{"formula": "InAlP2(001)–Rh2Sb interface", "xc": "ML-r²SCAN", "interfacial energy [J/m²]": 0.33}
{"formula": "La4Cu3MoO12 (101)", "sg": "P21/m", "case": "from the bulk band edges", "xc": "ML-r²SCAN", "E_vac − E_VBM [eV]": 5.55}